Machine-learning estimates, not calculations

[ML-estimated HSE06] GaSb (space group F-43m), Zr migration by the vacancy mechanism, zinc-blende, on Ga's site, paired with a vacancy of Ga, charge +4: migration barrier = 1.93 eV
[ML-estimated r2SCAN] tetragonal TiO2 (space group P4_2/mnm), F_{i} diffusion, rutile, charge state -1: migration barrier = 0.5 eV
[ML-predicted r2SCAN] cubic C (space group Fd-3m), O_{i} diffusion, diamond-cubic, charge state 0: migration barrier = 3.51 eV
[ML-estimated HSE06] Al2O3 (space group R-3c), He migration by the interstitial mechanism, corundum, charge +2: migration barrier = 2.73 eV
[ML-predicted r2SCAN] hexagonal SiC (space group P6_3mc), diffusion of Si-site N via Si vacancies, 4H, charge state -1: migration barrier = 6.18 eV
[ML-estimated r2SCAN] orthorhombic HfO2 (space group Pca2_1), In_{i} diffusion, polar orthorhombic, charge state +1: migration barrier = 1.67 eV
[ML-HSE06] monoclinic ZrO2 (space group P2_1/c), Pd_{i} diffusion, monoclinic, charge state +4: migration barrier = 3.35 eV
[ML-predicted r2SCAN] tetragonal SnO2 (space group P4_2/mnm), Br_{i} diffusion, rutile, charge state +1: migration barrier = 0.51 eV
[ML-predicted r2SCAN] cubic Sc2O3 (space group Ia-3), diffusion of Sc-site Ca via Sc vacancies, bixbyite, charge state -4: migration barrier = 2.59 eV
[estimated r2SCAN] GeO2 (space group P42/mnm), N migration by the interstitial mechanism, rutile, charge +3: migration barrier = 1.16 eV
[estimated r2SCAN] cubic CaF2 (space group Fm-3m), Si_{i} diffusion, fluorite-type, charge state +2: migration barrier = 1.72 eV
[ML-estimated r2SCAN] tetragonal HfSiO4 (space group I4_1/amd), Ti_{i} diffusion, zircon-type, charge state +3: migration barrier = 0.62 eV
[ML-r2SCAN] rhombohedral TaLiO3 (space group R3c), Ag_{i} diffusion, rhombohedral, charge state 0: migration barrier = 1.23 eV